Estimated by a model fitted to DFT

Crystal	Method	Work of separation [J m⁻²]
cubic ZnS(110) on tetragonal ThOS(001)	ML-estimated r2SCAN+rVV10	0.3